Machine-learning estimates, not calculations

{"compound": "BaWO4 (001) (I41/a)/LaOF (001) (P4/nmm) interface", "method": "estimated r2SCAN+rVV10", "work of separation [J/m²]": 1.48}
{"compound": "Pm-3m VRh3(111) on P63/mmc Pr(0001)", "method": "estimated r2SCAN+rVV10", "work of separation [J/m²]": 3.49}
{"compound": "Co2MnAl (111) (Fm-3m)/BaNb4O6 (001) (P4/mmm) interface", "method": "estimated r2SCAN+rVV10", "work of separation [J/m²]": 2.4}
{"compound": "MgF2 (101)/Al (111) interface", "method": "estimated r2SCAN+rVV10", "remark": "this method failed a lab check: a work of adhesion's change between two substrates", "work of separation [J/m²]": 0.33}